Crystal & Space group & Case & Method & Remark & Result \\
\hline
SrAl2O4 & P63 & - & ML-r2SCANh & - & static dielectric constant 9.7 \\
hexagonal CMg$_2$N$_4$Ti & P6$_3$/mmc & (10$\bar{1}$3) surface plane & ML-r2SCAN+rVV10 & - & VBM depth below vacuum 4.38 eV \\
GaGeTe(0001) [R$\bar{3}$m]/Pb$_2$OClF(010) [Cmme] interface & - & - & ML-r2SCAN+rVV10 & this method failed a lab check & work of interfacial separation 0.22 J m-2 \\
GaGeTe(0001) [R$\bar{3}$m]/InSe(0001) [P6$_3$/mmc] interface & - & - & ML-r2SCAN+rVV10 with HSE06 band edges & - & E$_v$(film) - E$_v$(substrate) 0.95 eV \\
monoclinic H$_5$MnRb$_2$Y & Cm & - & ML-r2SCAN+U & - & electron effective mass m* 1.93 mₑ \\
tetragonal Ga$_3$Hf$_7$In$_{21}$Th & I4$_1$md & - & ML-r²SCAN & without LO-TO splitting & maximum zone-center phonon frequency (no LO-TO splitting) 208 cm^-1 \\
Cs3Sc3NpSe8 & R-3m & - & ML-r2SCAN+rVV10 & - & electron effective mass m* 3.8 mₑ \\
monoclinic AuLaO$_3$ & P2$_1$/c & (0 0 1) surface plane, from the bulk band edges & ML-r²SCAN & - & VBM depth below vacuum 5.43 eV \\
crystalline Zr$_3$HfC$_4$ in contact with SiO$_2$ & - & - & ML-r²SCAN & a learned potential made the glass & W$_{sep}$ (unrelaxed) 1.08 J m-2 \\
Ni3CuIn2 & P4/mmm & - & ML-HSE06 & - & predicted E$_g$ 0.00 eV \\
Cs5HW2O6F9 & P-1 & - & ML-r2SCAN and r2SCAN+rVV10 & - & static dielectric constant 6.7 \\
cubic CoV$_2$Zn$_5$ & Fd$\bar{3}$m & - & ML-PBEsol with spin–orbit coupling & - & room-temperature resistivity 75 uOhm cm \\
cubic InO$_3$Pa & Pm$\bar{3}$m & missing Pa atom (v$_{\mathrm{Pa}}$) & ML-HSE06 & further charges may be stable & E(1-/0) - E$_{VBM}$ 0.51 eV \\
a-Ge$_{28}$S$_{11}$Se$_{61}$ & - & - & ML-r2SCAN+rVV10 & a learned potential made the glass & formation energy E$_f$ -0.18 eV per atom \\
monolayer MoSSe (S side down) on a Sb(0001) electrode & - & - & ML-r2SCAN+rVV10 & - & W$_{ad}$ (unrelaxed) 0.26 J m-2 \\
tetragonal AlMn$_6$Rh & P4 & - & ML-r²SCAN & - & ΔH$_f$ -0.23 eV per atom \\
Ni3RhSi8 & Pm-3m & - & ML-r²SCAN & - & predicted E$_g$ 0.00 eV \\
cubic Na$_3$NbO$_4$ & I$\bar{4}$3m & Cl on the O site (Cl$_{\mathrm{O}}$) & ML-r2SCAN with HSE06 band edges & further charges may be stable & E(0/1+) - E$_{VBM}$ 4.26 eV \\
orthorhombic Fe$_2$MoSi$_3$ & Pmc2$_1$ & neutral missing Fe atom (v$_{\mathrm{Fe}}$), Fe-rich limit & ML-r²SCAN & - & formation energy E$_f$ 1.56 eV \\
monoclinic F$_9$NW$_2$ & P2$_1$/c & Na interstitial (Na$_{\mathrm{i}}$) & an ML model of the study of a defect (r2SCAN+rVV10, against HSE06's band edges, with one trapped carrier's self-interaction removed) & further charges may be stable & defect formation energy at mid-gap under the most favorable growth conditions -0.78 eV \\
GaAs$_{0.125}$P$_{0.5625}$Sb$_{0.3125}$/AlGaAs (Al content 43.75%) heterojunction (substrate: GaP(110)) & - & - & ML-HSE06 with spin–orbit coupling & this method failed a lab check & E$_c$(second layer) - E$_c$(first layer) 0.06 eV \\
monoclinic Cl$_6$Cs$_2$Cu$_2$Tl & C2/m & - & ML-r2SCAN+U+rVV10 & - & ω$_p$ 0.97 eV \\
a-Ge$_3$S$_{38}$Te$_{59}$ & - & - & ML-r²SCAN & a learned potential made the glass & static dielectric constant ε$_0$ 25.7 \\
tetragonal As$_2$MgNi$_2$ & I4/mmm & - & ML-r²SCAN & - & shear elastic modulus 22.0 GPa \\